Predictions of a model fitted to DFT (not calculations)

| crystal | space group | case | theory | formation energy E$_f$ [eV] |
|---|---|---|---|---|
| InAuZn$_2$ | Fm$\bar{3}$m, cubic | neutral In vacancy (VIn), In-rich | ML-r²SCAN | -0.28 |
| Ti2Au3Zn | P-3m1 | neutral Ti vacancy, Ti-rich | ML-r²SCAN | 1.44 |
| FeSc$_4$As$_2$S$_{10}$ | Pbcm, orthorhombic | neutral S vacancy (VS), S-rich | ML-r²SCAN | 1.51 |
| ordered BeGe$_{0.5}$Si$_{0.5}$As$_2$ | C2, monoclinic | neutral Si vacancy (VSi), Si-rich | ML-r²SCAN | 2.65 |
| CdMgLiTlSe$_4$ | I$\bar{4}$, tetragonal | neutral Li vacancy (VLi), Li-rich | ML-r²SCAN | 3.33 |
| Hf$_2$GeIn | P6$_3$/mmc, hexagonal | neutral Ge vacancy (VGe), Ge-rich | ML-r²SCAN | 3.17 |
| Ir3Ga | Pmma | neutral Ir vacancy, Ir-rich | ML-r²SCAN | 0.65 |
| Ir$_5$Fe$_4$P | Pmmm, orthorhombic | neutral Ir vacancy (VIr), Ir-rich | ML-r²SCAN | 1.21 |
| PdLi2Al3 | P-3m1 | neutral Li vacancy, Li-rich | ML-r²SCAN | 0.66 |
| GaP | F$\bar{4}$3m, cubic | neutral P vacancy (VP), P-rich | ML-r²SCAN | 4.21 |
| Ti$_5$CuO$_{11}$ | Pnma, orthorhombic | neutral Cu vacancy (VCu), Cu-rich | ML-r²SCAN | 2.87 |
| MnCo$_2$Si | Cmcm, orthorhombic | neutral Si vacancy (VSi), Si-rich | ML-r²SCAN | 3.20 |
| CdCu$_2$SiS$_4$ | Pmn2$_1$, orthorhombic | neutral Si vacancy (VSi), Si-rich | ML-r²SCAN+rVV10 | 4.63 |
| ZrLi$_2$Se$_3$ | C2/m, monoclinic | neutral Li vacancy (VLi), Li-rich | ML-r²SCAN | 2.95 |
| WCdSr$_2$O$_6$ | P2$_1$/c, monoclinic | neutral O vacancy (VO), O-rich | ML-r²SCAN | 4.86 |
| Co$_5$Fe$_6$WY | Imm2, orthorhombic | neutral Co vacancy (VCo), Co-rich | ML-r²SCAN | 1.73 |